# Properties predicted by machine learning for real and hypothetical materials (not calculations)

Task: estimate the ML-DFT (r2SCAN) result for Sn4Cu2Y3 [#12].
Answer: cohesive energy with spin-orbit coupling 4.18 eV/atom